compound  symmetry  theory  hole density-of-states effective mass [mₑ]
gold magnesium fluoride (AuMgF6)  P-31c, trigonal  ML-DFT-r2SCAN  18.7
thallium oxide (TlO2)  P21/c, monoclinic  ML-DFT-HSE06  3.44
Rb2SnBrCl5  I4mm, tetragonal  ML-r²SCAN+rVV10  4.5
CaNiF4  P21/c  ML-r²SCAN+U  13.2